The following values are all machine-learning estimates of the named functional's results, rather than calculations or measurements. Some random noise has been added.

We report the ML-predicted HSE06 interstitial trapping energy (energy before capture minus energy after, neutral charge states throughout) for the S_i defect attached to the vacancy-centred Al3V cluster in diamond-cubic Ge (Fd-3m) as about 5.03 eV.
The ML-predicted r2SCAN value of the interface segregation energy (referenced to the dopant inside the semiconductor, negative if the best interface site attracts it) for one Co atom in an interstitial position at the interface between WGe₂ (MoSi2 type) and Si (100) (remark: an idealized interface) is -1.6 eV.
For the (B_i + H_i) complex in zinc blende Si0.5Ge0.5 (an ordered alloy), we find the ML-predicted HSE06 pairing energy (neutral pair from neutral constituents, positive = bound) to be about 2.2 eV.
Density functional theory with ML-predicted r2SCAN+rVV10 puts the relaxed separation work for the Cr (110)/Ta₂C (011̄2) interface with N at a dose of 4.4e14 cm^-2 (remark: this method has passed no lab check, and failed one on pairs that react) at 3.6 J/m².
With ML-predicted r2SCAN+rVV10, the relaxed separation energy per unit area for the Ir (001)/LiTaO₃ (101̄0) interface with an amount of S equivalent to 0.55 ML (remark: this method failed a lab check: a work of adhesion's change between two substrates) is 0.7 J/m².
If you need the relaxed work of separation (cost per unit area of detaching the film, with the impurity on the more favourable face) for the interface between Ru (0001) and RuO₂ (110) containing N at an areal density of 6.8 nm^-2 (remark: this method has passed no lab check, and failed one on pairs that react), ML-predicted r2SCAN+rVV10 gives 1.86 J/m².
Checked the ML-predicted r2SCAN relaxed separation work (lower of the values for leaving the impurity on the film or on the substrate) for YF₃ (111) coated with Ir (111), with 1/2 ML of Si at the boundary (remark: not checked against measurements) and got about 0.2 J/m².
